Surrogate-model predictions for known or invented materials

1. K3TlCe2Te6 (space group C2/m): ML-HSE predicted band gap 0.7 eV
2. Mn5Ge2O7 (space group I222): ML-r²SCAN predicted band gap 0.7 eV
3. Ti7Nb4ZnNi3Ru3 (space group Immm): ML-GGA-PBEsol bulk modulus B 187 GPa
4. BeGa2TeO (space group P-31m): ML-HSE predicted band gap 0.0 eV
5. KTcO4 (space group I41/a), F on O's site, in the growth that favours it most: ML-r²SCAN with HSE06 band edges (remark: further charges may be stable) formation energy ΔEf with the Fermi level at the center of the bandgap 0.6 eV
6. Mg3Ga2CaNi6 (space group I4/mmm), (116) facet: ML-r²SCAN WF 3.7 eV
7. cubic RuAl (100)/orthorhombic Ag3AsS4 (010) stack: ML-r²SCAN+rVV10 with HSE06 band edges (remark: this method failed a lab check) n-type Schottky barrier 0.7 eV
8. Cu with Rh in solid solution (800 K): ML-r²SCAN GB segregation free energy -0.1 eV
9. LiCr(TeO3)2 (space group R3), Te migration by the vacancy mechanism, charge: 3, path: the easiest: ML-r²SCAN+U on a learned potential's paths migration energy 1.7 eV
10. amorphous Ge51Si49 oxide: ML-r²SCAN+rVV10 (remark: a learned potential made the glass) elastic modulus 55 GPa
11. amorphous P61Si20Mg12Al7 oxynitride with 25% N: ML-r²SCAN+rVV10 (remark: a learned potential made the glass) gravimetric density 2.7 g/cc
12. HgxMg1−xS (x = 0.1875)/ZnS1−xSex (x = 0.875) interface, pseudomorphic on In0.25Al0.75P(001): ML-HSE06 with spin–orbit coupling (remark: this method failed a lab check) conduction band offset ΔEc (positive if lower in Hg0.1875Mg0.8125S) 0.3 eV